Neural-network predictions for known or invented materials (not simulated directly):

| Formula | Space group | Theory | Effective hole mass [m0] |
|---|---|---|---|
| Cs2ScBr5 | I4mm | ML-r2SCAN+rVV10 | 2.2 |
| RbIn3O4Cl2 | Amm2 | ML-DFT (r2SCAN) | 2.8 |
| LiCdSb3S6 | P-1 | ML-DFT (r2SCAN) | 1.2 |
| PbZnIn<sub>2</sub>O<sub>6</sub> | P-1, no. 2 | ML-r2SCAN+U | 4 |
| La<sub>13</sub>Gd<sub>3</sub>O<sub>24</sub> | C2, no. 5 | ML-DFT (r2SCAN) | 7 |
| Ba2LuGaSe5 | Cmc21 | ML-r2SCAN+rVV10 | 1.0 |
| eulytite (Bi<sub>4</sub>Si<sub>3</sub>O<sub>12</sub>) | - | ML-DFT (r2SCAN) | 1.9 |
| H<sub>13</sub>C<sub>3</sub>SN<sub>3</sub>O<sub>3</sub> | P1, no. 1 | ML-r2SCAN+rVV10 | 7 |
| KGa<sub>4</sub>PPbS<sub>10</sub> | Pnma, no. 62 | ML-r2SCAN+rVV10 | 4 |
| ZnC<sub>4</sub>N<sub>2</sub>H<sub>4</sub>I<sub>2</sub> | P2<sub>1</sub>/m, no. 11 | ML-r2SCAN+rVV10 | 1.7 |
| Sr2CuNTe | P4/mmm | ML-DFT (r2SCAN) | 0.7 |
| SrMgAsBr | R-3m, no. 166 | ML-r2SCAN+rVV10 | 1.5 |